Surrogate-model predictions

At the ML-HSE06 level, interstitial H next to interstitial N in polar orthorhombic HfO2 shows a binding energy (positive if they attract) (Fermi level at the host's own trapped hole's level) of -0.94 eV.